A machine-learned model estimated all of the following values to approximate the stated functional; they are not calculations or measurements. Some random noise has been added.

The short answer is that the estimated r2SCAN minimum segregation energy (interface minus semiconductor interior, at the most favourable site) for the S_i defect sitting between the MoSi2 film and the Ge(001) surface (remark: an idealized interface) is -2.1 eV.
For the V(110)/bixbyite-type Y2O3(110) stack with H at a dose of 8.8e14 cm^-2 between the layers (remark: this method failed a lab check: a work of adhesion's change between two substrates), we find the estimated r2SCAN+rVV10 work of separation (relaxed, with the impurity staying on whichever surface gives the lower energy) to be about 1.21 J/m2.
Based on estimated r2SCAN+rVV10, the relaxed separation energy per unit area for Os(0001) on fluorite-type CaF2(111) with H at a dose of 3.4e14 cm^-2 between them (remark: this method failed a lab check: a work of adhesion's change between two substrates) is estimated at 0.61 J/m2.
Estimated interstitial-to-cluster binding energy for the vacancy-dopant cluster Be3V in Ge after capturing an extra Al atom between lattice sites (remark: all defects neutral) (estimated HSE06): about 3.4 eV.
Density functional theory with estimated HSE06 puts the association energy (energy released on pairing, with all species neutral) for the Au interstitial and Nb at a site normally held by Ca in adjacent positions in the fluorite CaF2 lattice at 4.2 eV.
Going by estimated r2SCAN, the work of separation for TiC(110) (rock salt structure) coated with Co(0001), with 3.8 atoms of Zr per square nanometre at the boundary (remark: not checked against measurements) should be about 4.8 J/m².
Applied to the Zn/Si(111) interface with the Zr interstitial (remark: an idealized interface), estimated r2SCAN gives the segregation energy per atom (most stable interface position minus a position inside the semiconductor) as -2.3 eV.
The estimated r2SCAN+rVV10 number for the relaxed work of separation of the Au(111)/Pd-ended delafossite-type PdCoO2(0001) stack with 1.3e15 F atoms per square centimetre between the layers (remark: this method has passed no lab check, and failed one on pairs that react) is 1.88 J/m².
What does estimated r2SCAN+rVV10 give for the interfacial work of separation (both surfaces relaxed, impurity retained by the one that binds it more strongly) of an interface holding Cr at 3/4 monolayer coverage between Ag(111) and LaInO3(010) (orthorhombic perovskite structure) (remark: this method failed a lab check: a work of adhesion's change between two substrates)? about 1.97 J/m².
Entry for the W(110)/Co2Si-type Ni2Si(210) boundary decorated with Si at 1/2 monolayer coverage (remark: not checked against measurements): estimated r2SCAN relaxed work of separation (impurity left on the energetically preferred surface) = 2.80 J/m2.
Going by estimated r2SCAN, the work of separation (relaxed separated slabs minus the joined interface, per unit area, with the impurity on its preferred side) for the Nb(110)/Ti-ended Ti5Si3(0001) (Mn5Si3 structure) junction incorporating 1.2e15 atoms/cm² of Cl (remark: not checked against measurements) should be 1.4 J/m2.
For interstitial Ag at the interface that Ge(001) forms with Y5Si3 (Mn5Si3 type) (remark: an idealized interface), estimated r2SCAN gives the solute segregation energy (energy with the dopant at its preferred interface site less that with it in the semiconductor) as -3.36 eV.
In estimated r2SCAN, the segregation energy (energy change on moving the dopant from inside the semiconductor to its most stable interface site) associated with the Ni2Ga3 (relaxed from COD 7221118)/Si(110) heterointerface hosting the Li interstitial (remark: an idealized interface) is -0.7 eV.
The table lists the estimated r2SCAN dopant segregation energy (best interface site relative to the semiconductor interior, negative if the interface is preferred) for a single Mo interstitial at the buried interface of amorphous Hf0.7Al0.3O1.59N0.18-covered SiGe(001) (remark: an idealized interface; a learned potential made the glass) as 0.1 eV.
